Compound & Symmetry & Theory & Effective mass of the hole polaron [mₑ] \\
\hline
ZrW$_{2}$O$_{8}$ & No. 12 & ML-r2SCAN+rVV10 and r2SCAN & 9.2 \\
BaTmAlHgO$_{5}$ & No. 14 & ML-r2SCAN meta-GGA & 5.7 \\
SrBiO$_{3}$ & No. 14 & ML-r2SCAN meta-GGA & 1.33 \\
Ba$_{2}$YAlS$_{5}$ & No. 36 & ML-r2SCAN+rVV10 and r2SCAN & 2.49 \\
LiBeP & No. 129 & ML-r2SCAN meta-GGA & 0.66 \\
AgCNH2Se2 & I-42d & ML-r2SCAN meta-GGA & 2.94 \\
SbGaO$_{2}$Se & No. 107 & ML-r2SCAN meta-GGA & 1.02 \\
NaBeP & No. 129 & ML-r2SCAN meta-GGA & 0.93 \\
MgHgTe2 & P3m1 & ML-r2SCAN+rVV10 and r2SCAN & 0.84 \\
MgTa$_{2}$O$_{6}$ & No. 150 & ML-r2SCAN meta-GGA & 6.8 \\
Zn$_{4}$TeSe$_{2}$S & No. 121 & ML-r2SCAN meta-GGA & 0.51 \\
LiLa$_{3}$SnS$_{7}$ & No. 173 & ML-r2SCAN meta-GGA & 1.67 \\
Sr2CsInO4 & P4/mmm & ML-r2SCAN meta-GGA & 5.0 \\
MgZn$_{2}$S$_{3}$ & No. 9 & ML-r2SCAN meta-GGA & 1.30 \\
BaCuHoTeSe$_{2}$ & No. 63 & ML-r2SCAN+rVV10 and r2SCAN & 0.64 \\
CdSe & No. 186 & ML-r2SCAN+rVV10 and r2SCAN & 1.03 \\
MgGa2C2 & P-3m1 & ML-r2SCAN meta-GGA & 0.91 \\
Ba$_{3}$Ta$_{6}$Co$_{12}$Cu$_{6}$Ge$_{2}$O$_{46}$ & No. 15 & ML-r2SCAN meta-GGA & 8.2 \\
rhombohedral TlAsSe₂ & R3̄m & ML-r2SCAN+rVV10 and r2SCAN & 0.213 \\
AgHg$_{2}$BS$_{4}$ & No. 82 & ML-r2SCAN+rVV10 and r2SCAN & 1.05 \\
KGeAs & No. 186 & ML-r2SCAN+rVV10 and r2SCAN & 0.48 \\
Mg2CdHgSe4 & Pm & ML-r2SCAN+rVV10 and r2SCAN & 1.16 \\
TaBe$_{4}$VO$_{9}$ & No. 165 & ML-r2SCAN meta-GGA & 4.2 \\
SrMgSe$_{2}$ & No. 166 & ML-r2SCAN meta-GGA & 0.88 \\
SrHfNpCl$_{10}$ & No. 1 & ML-r2SCAN+rVV10 and r2SCAN & 11.2 \\
FeSbS$_{4}$ & No. 15 & ML-r2SCAN+rVV10 and r2SCAN & 1.51 \\
Ag$_{2}$PdAlF$_{6}$ & No. 18 & ML-r2SCAN meta-GGA & 14.8 \\
ZrTi$_{3}$O$_{8}$ & No. 1 & ML-r2SCAN meta-GGA & 6.0 \\
Ba$_{3}$Sr$_{2}$Si$_{2}$N$_{6}$ & No. 15 & ML-r2SCAN meta-GGA & 4.2 \\
ZrTe$_{2}$O$_{8}$ & No. 12 & ML-r2SCAN+rVV10 and r2SCAN & 9.0 \\
ZnInGaAsPS & No. 8 & ML-r2SCAN meta-GGA & 0.40 \\
Tl4CePu3S8 & R-3m & ML-r2SCAN+rVV10 and r2SCAN & 5.8 \\